Ag$_3$Cr (111) (Pm$\bar{3}$m) / ML-r²SCAN / surface energy per unit area 1.08 J m-2
Pr$_2$SnZn$_2$ (110) (P4/mbm) / ML-r²SCAN / surface energy per unit area 1.06 J m-2
Mo3BN2 (Immm), (105) surface / ML-r²SCAN / surface energy per unit area 1.99 J m-2
Mg$_2$N$_3$Sb (10$\bar{1}$) (C2/m) / ML-r²SCAN / surface energy per unit area 1.21 J m-2
MgLu10O16 (R3m), (11-20) surface / ML-r²SCAN / surface energy per unit area 1.36 J m-2
LiNiB (P21/c), (100) surface / ML-r²SCAN / surface energy per unit area 0.93 J m-2
CoIr$_2$Ni (20$\bar{1}$) (C2/m) / ML-r²SCAN / surface energy per unit area 2.38 J m-2
InSb$_3$Te$_6$ (10$\bar{1}$4) (R3m) / ML-r²SCAN / surface energy per unit area 0.23 J m-2
Fe$_6$Hf$_5$Zr (131) (Cmmm) / ML-r²SCAN / surface energy per unit area 2.39 J m-2
Ir$_2$MoSn$_3$Ta$_6$ (131) (Cccm) / ML-r²SCAN / surface energy per unit area 2.06 J m-2
In$_3$O$_4$ (11$\bar{2}$0) (P$\bar{3}$) / ML-r²SCAN / surface energy per unit area 0.61 J m-2
LaRh$_4$Sn (110) (F$\bar{4}$3m) / ML-r²SCAN / surface energy per unit area 1.43 J m-2
LuV$_5$ (0001) (P6/mmm) / ML-r²SCAN / surface energy per unit area 2.19 J m-2
Ag$_{17}$O$_8$ (010) (P2) / ML-r²SCAN / surface energy per unit area 0.74 J m-2
GeO$_2$Rh (0001) (R$\bar{3}$m) / ML-r²SCAN / surface energy per unit area 0.50 J m-2
HfNb2O5 (P21/c), (010) surface / ML-r²SCAN / surface energy per unit area 1.44 J m-2